Estimated by a model fitted to DFT

Within ML-predicted r²SCAN+rVV10, the orthorhombic SrSi6N8(110)/rhombohedral RbHoSe2(10-14) interface is found to have a work of separation of 0.91 J/m².
Within ML-predicted r²SCAN+rVV10, the bcc W(100)/rhombohedral RbNdSe2(10-14) interface (remark: this method failed a lab check: work of separation) is found to have a work of separation of 1.67 J/m².
the fcc Pd(111)/hexagonal NbAu2(11-20) interface was studied in ML-predicted r²SCAN+rVV10, where its work of separation equals 3.99 J/m².
the NbO(110) (niobium monoxide type)/Ta(110) interface was studied in ML-predicted r²SCAN+rVV10 (remark: this method has passed no lab check, and failed one on pairs that react), where its work of separation equals 3.89 J/m².
Within ML-predicted r²SCAN+rVV10, Fm-3m Ni(110) on Pm-3m TmTl(111) is found to have a work of separation of 3.31 J/m².
the orthorhombic PtGe(011)/hexagonal Sr(10-10) interface was studied in ML-predicted r²SCAN+rVV10, where its work of separation equals 2.17 J/m².
Within ML-predicted r²SCAN+rVV10, Pm-3m Ni3Si(111) on P-6m2 GaSe(0001) (remark: this method failed a lab check: work of separation) is found to have a work of separation of 0.75 J/m².
Within ML-predicted r²SCAN+rVV10, the Ca-terminated CaZrO3(010) (orthorhombic perovskite type)/Ba(110) interface (remark: this method failed a lab check: a work of adhesion's change between two substrates) is found to have a work of separation of 0.75 J/m².
Fm-3m Pd(111) on Fm-3m Ca(100) was studied in ML-predicted r²SCAN+rVV10, where its work of separation equals 3.19 J/m².
Within ML-predicted r²SCAN+rVV10, the tetragonal Ta5Si3(110)/fcc Ag(100) interface is found to have a work of separation of 2.71 J/m².
P-6m2 WN(10-10) on R-3m KDyS2(10-14) was studied in ML-predicted r²SCAN+rVV10 (remark: this method failed a lab check: work of separation), where its work of separation equals 0.65 J/m².
the tetragonal Pt3Ge(101)/hexagonal Ta2GaC(0001) interface was studied in ML-predicted r²SCAN+rVV10, where its work of separation equals 5.37 J/m².
the tetragonal ZnSnP2(110)/perovskite PrScO3(100) interface was studied in ML-predicted r²SCAN+rVV10, where its work of separation equals 1.27 J/m².
Within ML-predicted r²SCAN+rVV10, the Sn-terminated Ti2SnC(0001) (211 MAX type)/Pd(111) interface (remark: this method has passed no lab check, and failed one on pairs that react) is found to have a work of separation of 3.66 J/m².
Within ML-predicted r²SCAN+rVV10, R-3m Y2C(0001) on Pmn21 WTe2(001) is found to have a work of separation of 2.05 J/m².
I4/mcm Mo5Ge3(110) on R-3c AlF3(11-20) was studied in ML-predicted r²SCAN+rVV10 (remark: this method failed a lab check: work of separation), where its work of separation equals 0.7 J/m².